Approximate values: calculated results with some random noise added.

The approximate HSE06 site energy inside GaAs with respect to that inside Ge for interstitial F at the GaAs/Ge(110) interface (1.46×10¹⁴ atoms/cm²) is -0.13 eV.
Modelling the Ge/Si(111) heterojunction with Cu incorporated interstitially at the interface (1.95×10¹⁴ atoms/cm²) (remark: another sort of site lies lower) with approximate HSE06, one finds that the transfer energy from bulk Si to bulk Ge is 0.38 eV.
Using approximate HSE06, we find that the E(solute in Si) − E(solute in Si0.75Ge0.25) for Mg in place of Ge or Si at the interface of Si on Si0.75Ge0.25(001) (1.66×10¹⁴ per cm²) (remark: the alloy is an ordered stand-in) is 0.23 eV.
For reference, the approximate HSE06 E(dopant in In0.5Al0.5As) − E(dopant in In0.5Ga0.5As) for Ge substituting for Al, Ga or In at the In0.5Al0.5As/In0.5Ga0.5As(001) interface (1.44×10¹⁴ atoms/cm²) is 0.09 eV.
Approximate r²SCAN predicts the E(solute in Si) − E(solute in Si0.75Ge0.25) for substitutional Bi on Ge or Si sites at the Si/Si0.75Ge0.25(001) heterointerface (1.66×10¹⁴ atoms/cm²) (remark: the alloy is an ordered stand-in) to be 0.06 eV.
